Machine-learning estimates, not calculations

diamond cubic Si, silver–chlorine complex (Ag_Si–Cl_Si); estimated hybrid DFT (HSE06); binding energy (Ag_Si^× + Cl_Si^•• → (Ag_Si–Cl_Si)^••, isolated defects minus complex) 2.3 eV
β-Si3N4, phosphorus–antimony complex (P_Si–Sb_Si); estimated hybrid DFT (HSE06); binding energy (P_Si^• + Sb_Si^• → (P_Si–Sb_Si)^••, isolated defects minus complex) -0.5 eV
alpha-Al2O3 in R-3c, No. 167, magnesium–chromium complex (Mg_Al–Cr_i); ML-predicted hybrid DFT (HSE06); binding energy (Mg_Al′ + Cr_i′ → (Mg_Al–Cr_i)′′, isolated defects minus complex) -0.19 eV
alpha-quartz SiO2 in P3_221, No. 154, gallium–phosphorus complex (Ga_Si–P_O); surrogate hybrid DFT (HSE06); binding energy (Ga_Si′ + P_O^• → (Ga_Si–P_O)^×, isolated defects minus complex) 2.07 eV
monoclinic ZrO2 in P2_1/c, No. 14, indium–nitrogen complex (In_Zr–N_O); estimated hybrid DFT (HSE06); binding energy (neutral defects, isolated defects minus complex) 1.95 eV
wurtzite GaN, copper–nitrogen complex (Cu_Ga–N_i); ML-estimated hybrid DFT (HSE06); binding energy (Fermi level at the conduction band minimum, isolated defects minus complex) 0.23 eV
bixbyite In2O3 in Ia-3, Ga on In's site next to I on O's site; ML-predicted hybrid DFT (HSE06); binding energy (Ga_In^× + I_O^• → (Ga_In–I_O)^•, isolated defects minus complex) 0.63 eV
BN in F-43m, No. 216, vacancy–chlorine complex (Va_B–Cl_i); ML-estimated hybrid DFT (HSE06); binding energy (Fermi level at the conduction band minimum, isolated defects minus complex) 2.93 eV
diamond-cubic Ge in Fd-3m, Te on Ge's site next to interstitial C; surrogate hybrid DFT (HSE06); binding energy (Te_Ge^•• + C_i′ + e⁻ → (Te_Ge–C_i)^×, isolated defects minus complex) 1.21 eV
zinc-blende ZnSe, aluminum–calcium complex (Al_Zn–Ca_Zn); surrogate hybrid DFT (HSE06); binding energy (neutral defects, isolated defects minus complex) 0.09 eV
anatase TiO2, boron–tin complex (B_Ti–Sn_Ti); ML-predicted hybrid DFT (HSE06); binding energy (neutral defects, isolated defects minus complex) 0.21 eV
alpha-SnO, silver–phosphorus complex (Ag_Sn–P_Sn); ML-predicted hybrid DFT (HSE06); binding energy (neutral defects, isolated defects minus complex) 1 eV
HfZrO4 in Pc, No. 7, beryllium–oxygen complex (Be_i–O_i), ordered alloy structure; surrogate hybrid DFT (HSE06); binding energy (Be_i^•• + O_i^• → (Be_i–O_i)^•••, isolated defects minus complex) -0.18 eV
cubic Y2O3 in Ia-3, Al on Y's site next to Ba on Y's site; ML-hybrid DFT (HSE06); binding energy (Al_Y^× + Ba_Y′ → (Al_Y–Ba_Y)′, isolated defects minus complex) 0.52 eV
4H-SiC in P6_3mc, No. 186, scandium–nitrogen complex (Sc_Si–N_i); estimated hybrid DFT (HSE06); binding energy (Sc_Si′ + N_i^× → (Sc_Si–N_i)′, isolated defects minus complex) 0.58 eV
HfO2 in Pca2_1, No. 29, molybdenum–silicon complex (Mo_Hf–Si_Hf); ML-predicted hybrid DFT (HSE06); binding energy (Mo_Hf′′ + Si_Hf′′ → (Mo_Hf–Si_Hf)′′′′, isolated defects minus complex) -0.21 eV
sphalerite (ZnS), silicon–nitrogen complex (Si_Zn–N_i); ML-hybrid DFT (HSE06); binding energy (neutral defects, isolated defects minus complex) 2.25 eV
zinc-blende GaP, fluorine–gallium complex (F_P–Ga_i); ML-estimated hybrid DFT (HSE06); binding energy (F_P^•• + Ga_i^• → (F_P–Ga_i)^•••, isolated defects minus complex) 0.83 eV
zinc-blende SiGe, arsenic–boron complex (As_Ge–B_Si), ordered alloy structure; surrogate hybrid DFT (HSE06); binding energy (neutral defects, isolated defects minus complex) 1.46 eV
hafnon (HfSiO4), aluminum–chlorine complex (Al_Hf–Cl_i); ML-estimated hybrid DFT (HSE06); binding energy (Al_Hf′ + Cl_i′ → (Al_Hf–Cl_i)′′, isolated defects minus complex) 0.29 eV
tetragonal SrTiO3 in I4/mcm, No. 140, germanium–rhenium complex (Ge_Sr–Re_Sr); surrogate hybrid DFT (HSE06); binding energy (neutral defects, isolated defects minus complex) 0.35 eV
zinc-blende AlAs in F-43m, Mg on Al's site next to Si on Al's site; surrogate hybrid DFT (HSE06); binding energy (Mg_Al′ + Si_Al^• → (Mg_Al–Si_Al)^×, isolated defects minus complex) 0.4 eV
wurtzite AlN in P63mc, vacancy of N next to a vacancy of N; ML-hybrid DFT (HSE06); binding energy (Fermi level at the valence band maximum, isolated defects minus complex) -2.7 eV
zinc-blende GaAs in F-43m, No. 216, carbon–zirconium complex (C_As–Zr_Ga); ML-predicted hybrid DFT (HSE06); binding energy (C_As′ + Zr_Ga^• → (C_As–Zr_Ga)^×, isolated defects minus complex) 0.49 eV